Surrogate-model predictions

Compound, Method, Work of separation [J/m²]
Cmcm ScSi(010) on Pm-3m NdHg(110), estimated r2SCAN+rVV10, 1.8
hexagonal WN(10-10)/tetragonal YSi2(101) interface, estimated r2SCAN+rVV10, 1.6